Estimated by a model fitted to DFT

compound, symmetry, case, method, remark, result
zinc-blende SiGe, F-43m, "C on Si's site next to interstitial Mn, an ordered alloy", ML-HSE06, shallow levels aren't counted, (+2/+1) thermodynamic transition level above the valence band edge 0.15 eV
ordered Hf0.5Zr0.5O2, Pc, "manganese-lanthanum pair (Mn_i–La_Zr), atomically ordered alloy", ML-estimated HSE06, shallow levels aren't counted, (+5/+4) thermodynamic transition level above the valence band edge 0.37 eV
GaN, P63mc, "Nb migration by the interstitial mechanism, wurtzite, charge +5", surrogate r2SCAN, -, migration barrier 1.92 eV
monoclinic zirconium oxide, P21/c, lithium-niobium pair (Li_i–Nb_Zr), estimated HSE06, -, "binding energy E_b (neutral defects, isolated defects minus complex) 1.11 eV"
4H-carborundum, P63mc, phosphorus-silver pair (P_C–Ag_Si), estimated HSE06, shallow levels aren't counted, (+1/0) thermodynamic transition level above the valence band edge 0.48 eV
rutile tin(IV) oxide, P42/mnm, "Hf_i migration, +3 charge state", ML-estimated HSE06, -, migration barrier 1.48 eV
alpha-quartz germanium oxide, -, indium-beryllium pair (In_Ge–Be_Ge), surrogate HSE06, shallow levels aren't counted, (-1/-2) thermodynamic transition level above the valence band edge 3.32 eV
2H-WS2, P63/mmc, Li on W's site next to Nb on W's site, surrogate HSE06, -, "binding energy E_b (neutral defects, isolated defects minus complex) 0.41 eV"
corundum aluminium oxide, R-3c, "Ru_i migration, +3 charge state", ML-predicted HSE06, -, migration barrier 4.05 eV
2H-aluminium nitride, -, nickel-chlorine pair (Ni_i–Cl_i), surrogate HSE06, shallow levels aren't counted, (+3/+2) thermodynamic transition level above the valence band edge 0.56 eV
monoclinic gallia, -, vanadium interstitial adjacent to a scandium-for-gallium substitution, ML-HSE06, -, "binding energy E_b (Sc_Ga^{×} + vanadium_i^{•••} -> (Sc_Ga-vanadium_i)^{•••}, isolated defects minus complex) 0.04 eV"
monoclinic hafnium dioxide, -, strontium-sodium pair (Sr_Hf–Na_Hf), ML-predicted HSE06, shallow levels aren't counted, (-3/-5) thermodynamic transition level above the valence band edge 2.54 eV
alpha-quartz SiO2, P3221, Sn on Si's site next to a vacancy of O, ML-predicted HSE06, -, "binding energy E_b (neutral defects, isolated defects minus complex) 1.89 eV"
zinc-blende ZnS, F-43m, Na on Zn's site next to Zr on Zn's site, ML-HSE06, -, "binding energy E_b (neutral defects, isolated defects minus complex) 2.83 eV"
cubic indium sesquioxide, -, nitrogen-silicon pair (N_i–Si_In), ML-HSE06, shallow levels aren't counted, (+3/+2) thermodynamic transition level above the valence band edge 1.05 eV
elemental silicon-I, -, copper-bismuth pair (Cu_i–Bi_Si), surrogate HSE06, -, "binding energy E_b (Fermi energy at the conduction band edge, isolated defects minus complex) 0.31 eV"
zincblende gallium monoarsenide, -, copper-silicon pair (Cu_i–Si_As), estimated HSE06, -, "binding energy E_b (Fermi energy at mid-gap, isolated defects minus complex) 0.55 eV"
2H-tungsten(IV) selenide, P63/mmc, vacancy-tin pair (V_W–Sn_W), surrogate HSE06, -, "binding energy E_b (Fermi energy at mid-gap, isolated defects minus complex) 0.68 eV"
zinc-blende GaP, F-43m, C on P's site next to a vacancy of Ga, ML-estimated HSE06, -, "binding energy E_b (C_P′ + V_Ga′′′ -> (C_P-V_Ga)′′′′, isolated defects minus complex) -1.59 eV"
hexagonal lanthanum(III) oxide, P-3m1, "Co_i migration, +2 charge state", ML-estimated r2SCAN, -, migration barrier 1.04 eV
zincblende zinc telluride, -, niobium-magnesium pair (Nb_Zn–Mg_Zn), surrogate HSE06, -, "binding energy E_b (Fermi energy at mid-gap, isolated defects minus complex) 0.1 eV"
wurtzite ZnO, P63mc, Ag on Zn's site next to Cu on Zn's site, surrogate HSE06, -, "binding energy E_b (Ag_Zn^{×} + Cu_Zn^{×} -> (Ag_Zn-Cu_Zn)^{×}, isolated defects minus complex) 0.26 eV"
zirconium(IV) silicate, I41/amd, sodium-hafnium pair (Na_Zr–Hf_Zr), estimated HSE06, -, "binding energy E_b (Hf_Zr^{×} + Na_Zr^{•} -> (Hf_Zr-Na_Zr)^{•}, isolated defects minus complex) 0.05 eV"
indium gallium zinc oxide, P2/m, "vacancy-zirconium pair (V_Ga–Zr_Zn), atomically ordered alloy", ML-predicted HSE06, shallow levels aren't counted, (+2/0) thermodynamic transition level below the conduction band edge 2.03 eV
fcc iridium, Fm-3m, migration of the W_Ir–V_Ir pair, ML-r2SCAN, -, migration barrier 2.56 eV
cuprite dicopper oxide, Pn-3m, "Zn_i migration, +2 charge state", ML-predicted HSE06, -, migration barrier 0.33 eV
zincblende aluminium arsenide, F-43m, "interstitial vanadium diffusion, +1 charge state", ML-estimated r2SCAN, -, migration barrier 1.1 eV
disilicon dinitride oxide, Cmc21, lithium-tellurium pair (Li_i–Te_N), surrogate HSE06, -, "binding energy E_b (Te_N^{•} + Li_i^{•} -> (Te_N-Li_i)^{••}, isolated defects minus complex) -0.5 eV"
fluorite-type calcium difluoride, Fm-3m, "Mo_i migration, +1 charge state", ML-HSE06, -, migration barrier 1.97 eV
2H-MoS2, P63/mmc, W on Mo's site next to W on Mo's site, ML-HSE06, -, "binding energy E_b (Fermi energy at mid-gap, isolated defects minus complex) -0.17 eV"
β-Si3N4, P63/m, Se on N's site next to a vacancy of N, ML-HSE06, -, "binding energy E_b (neutral defects, isolated defects minus complex) 3.52 eV"
fcc platinum, Fm-3m, migration of the Pd_Pt–V_Pt pair, ML-estimated r2SCAN, -, migration barrier 1.45 eV